Estimated by a model fitted to DFT

We ran estimated HSE06 on As_Zn–Sc_Zn in monoclinic InGaZnO4 [P2/m] (an ordered alloy) and found that its complex binding energy (isolated defects minus complex) for Fermi level at the valence band maximum is -0.77 eV.
We ran surrogate HSE06 on C_Si–Sn_Si in beta-Si3N4 (remark: shallow levels aren't counted) and found that its (0/-2) CTL above the VBM is 3.95 eV.
When Hf_Al–Ni_i in wurtzite AlN [P6_3mc] is calculated with ML-HSE06, the complex binding energy (isolated defects minus complex) for (Hf_Al–Ni_i)^{+3} from Hf_Al^{+1} + Ni_i^{+2} is -1.24 eV.
When Br_O–Ca_Al in θ-Al2O3 [C2/m] is calculated with estimated HSE06, the complex binding energy (isolated defects minus complex) for (Br_O–Ca_Al)^{0} from Br_O^{+1} + Ca_Al^{-1} is 0.91 eV.
When vacancy-assisted diffusion of substitutional Mo on Au sites in fcc Au is calculated with estimated r2SCAN, the migration barrier is 1.1 eV.
We ran ML-HSE06 on Cd_Hf–F_i in monoclinic HfO2 and found that its complex binding energy (isolated defects minus complex) for neutral pair from neutral constituents is 1.12 eV.
When vacancy-assisted diffusion of substitutional Ta on Si sites in 3C-SiC (-2 charge state) is calculated with surrogate HSE06, the migration barrier is 3.82 eV.
When As on P's site next to Ti on In's site in zinc-blende InP [F-43m] is calculated with ML-HSE06, the complex binding energy (isolated defects minus complex) for Fermi level at the conduction band minimum is 0.12 eV.
When Fe_B–V_N in cubic BN is calculated with estimated HSE06, the complex binding energy (isolated defects minus complex) for Fermi level in the middle of the gap is 2.76 eV.
We ran ML-estimated HSE06 on Y_Si–K_i in diamond cubic Si [Fd-3m] (remark: shallow levels aren't counted) and found that its (+1/0) CTL above the VBM is 0.2 eV.
We ran ML-predicted r2SCAN on Cr migration by the vacancy mechanism in Cu [Fm-3m] (fcc, on Cu's site, paired with a vacancy of Cu) and found that its migration barrier is 0.79 eV.
We ran ML-HSE06 on Cd_Si–P_Si in alpha-quartz SiO2 and found that its complex binding energy (isolated defects minus complex) for (Cd_Si–P_Si)^{+1} from Cd_Si^{0} + P_Si^{+1} is 0.85 eV.
We ran surrogate HSE06 on P_Ga–S_O in beta-Ga2O3 (remark: shallow levels aren't counted) and found that its (+2/0) CTL above the VBM is 3.49 eV.
We ran ML-estimated HSE06 on K_i–Na_i in monoclinic ordered Hf0.5Zr0.5O2 [Pc] (an ordered alloy) and found that its complex binding energy (isolated defects minus complex) for (K_i–Na_i)^{0} from K_i^{+1} + Na_i^{-1} is 0.52 eV.
We ran ML-estimated HSE06 on Li on La's site next to a vacancy of Al in rhombohedral LaAlO3 [R-3c] and found that its complex binding energy (isolated defects minus complex) for (Li_La–V_Al)^{+1} from Li_La^{-1} + V_Al^{+2} is 1.31 eV.
We ran estimated r2SCAN on As migration by the vacancy mechanism in LiTaO3 [R3c] (rhombohedral, on O's site, paired with a vacancy of O, charge +1) and found that its migration barrier is 2.39 eV.
When C migration by the interstitial mechanism in GeO2 [P3121] (α-quartz, charge 0) is calculated with ML-r2SCAN, the migration barrier is 2.12 eV.
We ran ML-HSE06 on Zr_Zn–Te_i in sphalerite ZnTe and found that its complex binding energy (isolated defects minus complex) for (Zr_Zn–Te_i)^{+2} from Zr_Zn^{+2} + Te_i^{0} is 0.4 eV.
When C_N–Re_Ga in α-GaN is calculated with estimated HSE06, the complex binding energy (isolated defects minus complex) for (C_N–Re_Ga)^{+1} from C_N^{-1} + Re_Ga^{+2} is 1.74 eV.
When Br diffusing interstitially in rhombohedral YOF (-1 charge state) is calculated with ML-HSE06, the migration barrier is 1.23 eV.
We ran estimated r2SCAN on vacancy-assisted diffusion of substitutional S on Si sites in orthorhombic NiSi and found that its migration barrier is 1.41 eV.
We ran ML-predicted HSE06 on Cl_O–Nb_Mg in rock-salt MgO (remark: shallow levels aren't counted) and found that its (+3/+2) CTL above the VBM is 3.11 eV.
We ran ML-HSE06 on In on Zr's site next to P on Zr's site in monoclinic ZrO2 [P21/c] (remark: shallow levels aren't counted) and found that its (+2/+1) CTL above the VBM is 0.3 eV.
When Te_C–O_i in cubic C [Fd-3m] is calculated with ML-estimated HSE06 (remark: shallow levels aren't counted), the (+2/0) CTL above the VBM is 1.6 eV.